Surrogate-model predictions

ML-DFT-HSE06 run on bixbyite In2O3 (Ia-3), potassium–germanium defect pair (K_i–Ge_In) finished: complex binding energy for Fermi energy at mid-gap (isolated defects minus complex) = -0.14 eV
ML-estimated DFT-HSE06 run on molybdenite (MoS2) (P6_3/mmc), rhenium–hafnium defect pair (Re_Mo–Hf_Mo) (remark: shallow levels aren't counted) finished: acceptor ionization energy (0/−1) = 0.2 eV
surrogate DFT-HSE06 run on cubic Sc2O3, tungsten–strontium defect pair (W_Sc–Sr_Sc) (remark: shallow levels aren't counted) finished: (+2/+1) thermodynamic transition level above the valence band edge = 2.58 eV
ML-estimated DFT-HSE06 run on 4H-SiC, rhenium–oxygen defect pair (Re_C–O_C) (remark: shallow levels aren't counted) finished: (+2/+1) thermodynamic transition level below the conduction band edge = 1.53 eV